Estimates, from a fitted model

# ML-estimated mean atomic volume [Å³/atom]; ML-estimated room-temperature thermal conductivity [W/mK]
NH16Na3Ba6Ru2O10 is 12.99, 1.15
Mg3NiN is 14.35, 24.8
B5Sr2IO9 is 13.07, 2.40
CsFe2Te2ICl14 is 29.3, 0.63
Cd2Au is 20.9, 98
Cs2LiFe(BaN)6 is 26.3, 0.93
GaTeC2Cl3O6 is 18.44, 1.47
CsCuFe3F12 is 14.29, 2.01
Ta3Os is 16.88, 29.0
Sr2CrBiO6 is 15.66, 1.54
CuPH7C3O7 is 9.56, 1.99
Eu5Si3 is 28.8, 1.55
WB0.92Si0.08 is 10.53, 27.2
Ti5FeSb3 is 17.98, 4.93
RbNiI3 (P63/mmc, hexagonal) is 35.2, 0.66
Tc0.96Ni0.04 is 14.26, 36.3
Ta2Zr3Si4 is 16.93, 17.4
KNiAlH6 is 11.14, 3.30
VInIr is 16.68, 4.96
Nd2P2PdO is 18.93, 4.78
PbI0.84Br0.16F is 25.8, 0.53
BaCsInS3 is 32.3, 0.82
CuCo2S3.9Se0.1 is 15.21, 5.2
NbErDy2O7 is 13.10, 0.97